# A fitted model's guesses for known or invented materials (not calculations)

We ran ML-DFT-r2SCAN on VHfO$_{4}$Br (space group C2/m, No. 12) and found that its static ε$_{r}$ is 14.7.
When an InAs/In$_{x}$Ga$_{1-x}$P (x = 0.6875) heterostructure (substrate: GaSb(001)) is calculated with ML-HSE06+SOC (remark: this method failed a lab check), the conduction band offset of In$_{0.6875}$Ga$_{0.3125}$P with respect to InAs is 0.46 eV.
We ran ML-DFT-HSE06 on ZnNiSn4F12 (space group Immm) and found that its static ε$_{r}$ is 25.0.
When the $\mathrm{O_{As}}$ defect in RuVAs (space group F$\bar{4}$3m, No. 216) is calculated with ML-r2SCAN with HSE06 band edges (remark: further charges may be stable), the (+1/0) CTL above the VBM is 0.33 eV.